# Approximate values from a learned model for known or invented materials (not first-principles results)

La6NpTlCu2Te5 (Cmcm) by ML-r2SCAN+rVV10 → formation energy per atom -1.30 eV per atom
La2Al10CoNiPd2 (P-3m1) by ML-r2SCAN meta-GGA → formation energy per atom -0.62 eV per atom